Neural-network predictions for real and hypothetical materials (not calculations).

Formula & Space group & Theory & Remark & Top optical phonon [cm⁻¹] \\
\hline
Ba2AlS4 & Fdd2 & ML-r2SCAN+rVV10 & without LO-TO splitting & 507 \\
RbKLi2O2 & C2/m & ML-B3LYP & without LO-TO splitting & 637 \\
PbGe3O7 & P21/m & ML-r2SCANh & without LO-TO splitting & 907 \\
Lu2Cu(CrO4)2(TeO3)2 & P-1 & ML-DFT (r2SCAN) & without LO-TO splitting & 926 \\
Fe4Bi2B4MoO18 & R-3 & ML-r2SCAN+U & without LO-TO splitting & 1216 \\
ZrTa16Sn7O48 & R3 & ML-DFT (r2SCAN) & without LO-TO splitting & 937 \\
InScWO6 & P-31c & ML-DFT (r2SCAN) & without LO-TO splitting & 806 \\
Np2CoH16C16O19 & P-1 & ML-DFT (r2SCAN) & without LO-TO splitting & 3449 \\
In4Ge3O3F2 & P-1 & ML-HSEsol & without LO-TO splitting & 566 \\
Be2TeSe & C2 & ML-hybrid DFT (HSE06) & without LO-TO splitting & 564 \\
YIrSeO6 & P-31c & ML-DFT (r2SCAN) & without LO-TO splitting & 715 \\
Li2MgF4 & Cmmm & ML-DFT (r2SCAN) & without LO-TO splitting & 541 \\
Na2Ca4Zn6In2Bi2Te11 & P213 & ML-r2SCAN+rVV10 & without LO-TO splitting & 228 \\
BaFeSn2Br8 & Amm2 & ML-r2SCAN+U & without LO-TO splitting & 208 \\
ZrMo6S8 & P-1 & ML-DFT (r2SCAN) & without LO-TO splitting & 424 \\
AgCdAlTe3 & Cm & ML-r2SCAN+rVV10 & without LO-TO splitting & 330 \\